ML estimates for materials that may not exist (not simulated directly).

[ML-DFT-r2SCAN] Cu3 Li1 O8 P4 Y8 (P6₃mc, No. 186): estimated band gap = 0.6 eV
[ML-DFT-r2SCAN] Al1 Ga2 O6 P1 (C2/c, No. 15): estimated band gap = 3.7 eV